{"formula": "orthorhombic FeZrSe3", "sg": "Pnma, no. 62", "case": "neutral vacant Zr site (VZr), μ_Zr at the Zr-rich limit", "xc": "ML-r2SCAN meta-GGA", "formation energy [eV]": 5.12}
{"formula": "two-layer PdTeSe slab", "xc": "ML-r2SCAN+rVV10", "remark": "this method failed a lab check", "energy per unit area required to separate the layers [J m⁻²]": 0.597}
{"formula": "cobalt-gallium-tantalum glass (76 at.% Co, 20 at.% Ga and 4 at.% Ta)", "xc": "ML-r2SCAN meta-GGA", "remark": "a learned potential made the glass", "density ρ [g/cm³]": 9.28}
{"formula": "triclinic As5S6", "sg": "P-1, no. 2", "xc": "ML-r2SCAN meta-GGA", "remark": "without LO-TO splitting", "ω_max(Γ) [cm^-1]": 395}
{"formula": "CaAl2Te4", "sg": "P4/nbm", "case": "La on Ca's site, in the growth that favours it most", "xc": "ML-r2SCAN+rVV10 with HSE06 band edges", "remark": "further charges may be stable", "defect formation energy E^f for a mid-gap Fermi level [eV]": -0.24}
{"formula": "Hf35.4Al3.5O31.2N29.9 glass", "xc": "ML-r2SCAN meta-GGA", "remark": "a learned potential made the glass", "total dielectric constant (electronic + ionic)": 23.8}
{"formula": "L12 DyAl3", "xc": "ML-r2SCAN meta-GGA", "G [GPa]": 71}
{"formula": "monolayer MoSe2 with a TaN0.45O1.82 overlayer", "xc": "ML-r2SCAN with hybrid band edges", "remark": "a learned potential made the glass; this method failed a lab check", "electron barrier height [eV]": 0.42}
{"formula": "monolayer GeSe/AuIn2(111) interface", "xc": "ML-r2SCAN+rVV10 with HSE06 band edges", "remark": "this method failed a lab check", "n-type Schottky barrier [eV]": 0.81}
{"formula": "NiZr on amorphous HfSiO4", "xc": "ML-r2SCAN meta-GGA", "remark": "a learned potential made the glass; this method failed a lab check", "gate electrode EWF [eV]": 3.94}
{"formula": "orthorhombic GdGa", "sg": "Cmcm, no. 63", "xc": "ML-HSE06 hybrid DFT", "predicted electronic band gap [eV]": 0.00}
{"formula": "Cu2ZnGeTe3S", "sg": "P1", "xc": "ML-HSE06, on the structure from r2SCAN", "optical dielectric constant ε∞ calculated with HSE06": 10.7}